1. NiAl(110) on a β-gallia-type Ga2O3(010) substrate: ML-r2SCAN+rVV10 (remark: this method failed a lab check) separation work 2.10 J/m²
2. Ir3Co in Pm-3m, neutral cobalt-site vacancy, cobalt-rich environment: ML-DFT (r2SCAN) formation energy E_f 1.87 eV
3. AlCoV in P-6m2: ML-hybrid DFT (HSE06) estimated Eg 0.00 eV
4. Co(0001) on a LaInO3(100) substrate: ML-r2SCAN+rVV10 with HSE06 band edges electron Schottky barrier 1.37 eV
5. Sc3Mn/Al2O3: ML-DFT (r2SCAN) (remark: a learned potential made the glass; this method failed a lab check) EWF 3.42 eV
6. AcLi3N2 in P-3m1: ML-DFT (r2SCAN) estimated Eg 1.45 eV
7. W2ScTlO8 in P222_1: ML-DFT (r2SCAN) E_form -2.51 eV per atom
8. F-43m CdSe(110) on Aea2 Si2ZrN4(100): ML-r2SCAN+rVV10 with HSE06 band edges valence band lineup (CdSe measured from Si2ZrN4) 0.62 eV
9. Sn2Sm3O6Cl5 in C2/m, neutral oxygen-site vacancy, oxygen-rich environment: ML-DFT (r2SCAN) formation energy E_f 3.95 eV
10. H-terminated diamond(111)/Nb3Au2 interface: ML-r2SCAN with HSE06 band edges (remark: this method failed a lab check) electron Schottky barrier 4.77 eV
11. P20H36CuTe8 in P-1: ML-hybrid DFT (HSE06) estimated Eg 0.88 eV
12. AgCu in Pnma, neutral silver-site vacancy, silver-rich environment: ML-DFT (r2SCAN) formation energy E_f 0.80 eV